These calculated values have been blurred a little, so none is exact

Si-I, complex of an interstitial Cr atom and a single In atom replacing Si at nearest-neighbour separation by approximate HSE06 => binding energy when E_F lies at the conduction band's bottom 0.47 eV
polar orthorhombic HfO2, N on O's site next to Sr on Hf's site by approximate HSE06 => location of ε(-1/-2) above the valence band edge 2.81 eV